These calculated values have been blurred a little, so none is exact

Vanadium migration by the interstitial mechanism in Ge (Fd-3m) (diamond-cubic, charge +1, unpaired electrons: 4) was studied in approximate HSE06, where its E$_m$ (3D) equals 0.73 eV.
Within approximate r2SCAN, Ga$_{i}$ diffusion in cuprite cuprous oxide (+1 charge state) is found to have an E$_m$ (3D) of 0.86 eV.
Within approximate r2SCAN, Si-vacancy-assisted migration of Si-site Sb in 4H-silicon carbide (-2 charge state, unpaired electrons: 1) is found to have an energy barrier for migration in at least the [1 2 0] direction of 2.79 eV.
Zr$_{i}$ diffusion in ordered zincblende Si$_{0.5}$Ge$_{0.5}$ (neutral, unpaired electrons: 2) was studied in approximate HSE06, where its E$_m$ (3D) equals 2.12 eV.
Within approximate r2SCAN, N$_{i}$ diffusion in bulk 2H-tungsten disulfide (neutral, unpaired electrons: 1) is found to have an E$_m$ in the (0 0 1) plane of 2.27 eV.
Within approximate r2SCAN, Ge migration by the interstitial mechanism in WSe2 (P63/mmc) (bulk 2H, charge +2) (remark: r2SCAN's barrier changed by -0.14 eV from the smaller supercell to the larger, so it may not be converged in the cell's size) is found to have an E$_m$ in the (0 0 1) plane of 1.04 eV.
He migration by the interstitial mechanism in BeO (P63mc) (wurtzite, charge 0) was studied in approximate HSE06, where its migration energy (E$_m$) parallel to [0 0 1] equals 2.09 eV.
Y-vacancy-assisted migration of Y-site Si in rhombohedral yttrium oxyfluoride (-2 charge state) was studied in approximate r2SCAN, where its E$_m$ in the (0 0 1) plane equals 3.01 eV.
W$_{i}$ diffusion in diamond-cubic carbon (neutral) was studied in approximate r2SCAN, where its E$_m$ (3D) equals 3.53 eV.
Within approximate r2SCAN, Si$_{i}$ diffusion in zincblende gallium phosphide (+2 charge state) is found to have an E$_m$ (3D) of 1.16 eV.
Within approximate r2SCAN, Ru$_{i}$ diffusion in zincblende cadmium telluride (+2 charge state, unpaired electrons: 4) (remark: The search reached its limit of time before it had tried every likely hop, so a lower path is likelier than usual) is found to have an E$_m$ (3D) of 0.49 eV.
Within approximate r2SCAN, Cr$_{i}$ diffusion in zincblende indium phosphide (+1 charge state, unpaired electrons: 5) is found to have an E$_m$ (3D) of 1.01 eV.
Zn$_{i}$ diffusion in rhombohedral lithium tantalate (+2 charge state) was studied in approximate r2SCAN, where its E$_m$ in the (0 0 1) plane equals 1.49 eV.
Re migration by the vacancy mechanism in TaC (Fm-3m) (rock-salt, on Ta's site, paired with a vacancy of Ta) was studied in approximate r2SCAN (remark: The lowest form has the vacancy as far from the guest as the definition allows, so they may repel, and be kept together only by the definition), where its E$_m$ (3D) equals 5.1 eV.
Pd$_{i}$ diffusion in monoclinic hafnium oxide (neutral) was studied in approximate r2SCAN, where its E$_m$ in the (1 0 0) plane equals 1.95 eV.
Zr$_{i}$ diffusion in β-silicon nitride (+2 charge state, unpaired electrons: 2) was studied in approximate r2SCAN, where its migration energy (E$_m$) parallel to [0 0 1] equals 0.8 eV.
Si migration by the interstitial mechanism in Al2O3 (C2/m) (θ-phase, charge 0) was studied in approximate HSE06, where its migration energy (E$_m$) parallel to [0 1 0] equals 0.59 eV.
Mo$_{i}$ diffusion in bixbyite scandium oxide (+2 charge state, unpaired electrons: 2) was studied in approximate r2SCAN, where its E$_m$ (3D) equals 2.58 eV.
Hf$_{i}$ diffusion in zincblende boron nitride (+4 charge state) was studied in approximate HSE06, where its E$_m$ (3D) equals 3.69 eV.
Within approximate r2SCAN, O-vacancy-assisted migration of O-site N in zircon-type ZrSiO$_4$ (+1 charge state) (remark: In r2SCAN a form with the empty site further from the guest, or the host further rearranged, lies up to 0.5 eV below the lowest compact form; The r2SCAN search in 96 sites also met a path whose top is at only about 1.8 eV) is found to have a migration energy (E$_m$) parallel to [1 0 0] of 2.21 eV.
Within approximate r2SCAN, Br$_{i}$ diffusion in zincblende zinc telluride (-1 charge state) is found to have an E$_m$ (3D) of 0.97 eV.
Hf$_{i}$ diffusion in rutile tin dioxide (+4 charge state) was studied in approximate r2SCAN, where its migration energy (E$_m$) parallel to [0 0 1] equals 1.13 eV.
Within approximate r2SCAN, Li migration by the interstitial mechanism in Si2N2O (Cmc21) (orthorhombic, charge +1) is found to have a migration energy (E$_m$) parallel to [0 0 1] of 0 eV.
Hf migration by the interstitial mechanism in ZnO (P63mc) (wurtzite, charge +4) was studied in approximate HSE06, where its E$_m$ in the (0 0 1) plane equals 1.62 eV.
In$_{i}$ diffusion in rutile titanium dioxide (+3 charge state) was studied in approximate r2SCAN (remark: In r2SCAN a form with the displaced host atom further from the guest, or the host further rearranged, lies up to 0.5 eV below the lowest compact form), where its E$_m$ (3D) equals 1.36 eV.
Sn migration by the vacancy mechanism in CaF2 (Fm-3m) (fluorite-type, on Ca's site, paired with a vacancy of Ca, charge 0) was studied in approximate r2SCAN, where its E$_m$ (3D) equals 1.96 eV.
Ti-vacancy-assisted migration of Ti-site Mg in hcp titanium was studied in approximate r2SCAN, where its E$_m$ in the (0 0 1) plane equals 0.56 eV.
O$_{i}$ diffusion in orthorhombic yttrium fluoride (neutral) was studied in approximate r2SCAN, where its E$_m$ (3D) equals 1.1 eV.
Within approximate r2SCAN, S$_{i}$ diffusion in α-quartz silica (neutral) is found to have a migration energy (E$_m$) parallel to [0 0 1] of 0.83 eV.
Ta migration by the vacancy mechanism in Ni (Fm-3m) (fcc, on Ni's site, paired with a vacancy of Ni) was studied in approximate r2SCAN, where its E$_m$ (3D) equals 0.92 eV.
Within approximate r2SCAN, Ar migration by the interstitial mechanism in GaAs (F-43m) (zinc-blende, charge 0) is found to have an E$_m$ (3D) of 0.65 eV.
W migration by the interstitial mechanism in InGaAs2 (P-4m2) (ordered zinc-blende, charge +2, unpaired electrons: 2) was studied in approximate r2SCAN (remark: The search reached its limit of time before it had tried every likely hop, so a lower path is likelier than usual; If the spin changes on the way, to 4 unpaired electrons, the barrier in HSE06 could be as low as 0.90 eV), where its E$_m$ in the (0 0 1) plane equals 1.2 eV.